Estimated by a model fitted to DFT

Task: estimate the ML-r2SCAN+rVV10 result for tetragonal Mo2B(211) on hexagonal ScB2(10-11).
Answer: work of separation 4.09 J/m²

Q: What does ML-r2SCAN+rVV10 give for body-centered cubic Ra(110) on tetragonal CuGaS2(110) (remark: this method failed a lab check: work of separation)?
A: The work of separation is 1.54 J/m².

Q: What does ML-r2SCAN+rVV10 give for anti-ThCr2Si2-type La2BiO2(101) on tetragonal K2HgO2(001) (remark: this method failed a lab check: work of separation)?
A: The work of separation is 0.7 J/m².

Task: estimate the ML-r2SCAN+rVV10 result for Cu3Au(111) on MoC(10−10) (tungsten carbide structure) (remark: this method has passed no lab check, and failed one on pairs that react).
Answer: work of separation 3.3 J/m²

Task: estimate the ML-r2SCAN+rVV10 result for orthorhombic La2TiO5(001) on Nowotny–Juza LiZnP(110).
Answer: work of separation 1.4 J/m²

Task: estimate the ML-r2SCAN+rVV10 result for cubic ZrC(100) on C49 ZrSi2(010).
Answer: work of separation 2.56 J/m²

Task: estimate the ML-r2SCAN+rVV10 result for body-centered cubic Ta(110) on cubic RbCl(110) (remark: this method failed a lab check: work of separation).
Answer: work of separation 0.48 J/m²

Q: What does ML-r2SCAN+rVV10 give for tetragonal Si3Ge(112) [diamond structure (110)] on monoclinic Bi2In4S9(001)?
A: The work of separation is 1.71 J/m².

Task: estimate the ML-r2SCAN+rVV10 result for MgCu2-type NdPt2(100) on tetragonal LiOH(001) (remark: this method failed a lab check: work of separation).
Answer: work of separation 0.91 J/m²

Task: estimate the ML-r2SCAN+rVV10 result for P21/c Pd7Se2(10-1) on P4/nmm Ta2Se(001).
Answer: work of separation 1.04 J/m²

Task: estimate the ML-r2SCAN+rVV10 result for rhombohedral SrSn2As2(0001) on rhombohedral KLaTe2(0001) (remark: this method failed a lab check: work of separation).
Answer: work of separation 0.25 J/m²

Task: estimate the ML-r2SCAN+rVV10 result for orthorhombic Ni2Si(001) on trigonal HfS2(0001) (remark: this method failed a lab check: work of separation).
Answer: work of separation 0.94 J/m²

Task: estimate the ML-r2SCAN+rVV10 result for Pm-3m SrTl(110) on I-42d MgSiAs2(101) (remark: this method failed a lab check: work of separation).
Answer: work of separation 1.4 J/m²

Q: What does ML-r2SCAN+rVV10 give for cubic PdCu3(100) on orthorhombic Ni2Si(100)?
A: The work of separation is 3.74 J/m².

Task: estimate the ML-r2SCAN+rVV10 result for Fm-3m ScSb(100) on P4/mbm Mo3B2(201).
Answer: work of separation 2.24 J/m²

Task: estimate the ML-r2SCAN+rVV10 result for tetragonal Nb4N5(100) on tetragonal TaRu(110).
Answer: work of separation 3.7 J/m²